formula & symmetry & method & result \\
\hline
Nb4 Ni1 Rh5 & P4/mmm, #123 & ML-r2SCAN meta-GGA & Θ$_D$ 376 K \\
Lu1 S3 Y1 & P-4m2, #115 & ML-r²SCAN + SOC & valence-band spin splitting Δ$_v$ 0.00 meV \\
Gd1 Ni5 Si3 & P-62m, #189 & ML-r2SCAN meta-GGA & imaginary dielectric function ε$_2$ (interband only) at 1.5 eV 22.5 \\
Al1 Ir1 Ti4 & C2/m, #12 & ML-r2SCAN meta-GGA & mean imaginary part of the interband dielectric function from 800 to 2500 nm 38.4 \\
In$_x$Al$_{1-x}$P (x = 0.1875)/ZnSe$_{1-x}$Te$_x$ (x = 0.125) heterojunction, coherently strained to (001)-oriented ZnSe & - & ML-HSE06 + SOC & predicted band gap of ZnSe$_{0.875}$Te$_{0.125}$ 2.09 eV \\
Ca2 Ni1 Pt4 Sn3 & P-4m2, #115 & ML-r2SCAN meta-GGA & 450 nm reflectance 48.2 % \\
Ag6 Ga1 & I4/mmm, #139 & ML-r2SCAN meta-GGA & imaginary dielectric function ε$_2$ (interband only) at 2 eV 5.96 \\
ordered Sr$_{0.5}$Ca$_{0.5}$AgAs & P-3m1, #164 & ML-r²SCAN shifted to the HSE06 gap & lowest photon energy with direct absorption coefficient α$_{dir}$ ≥ 1 μm⁻¹ 0.55 eV \\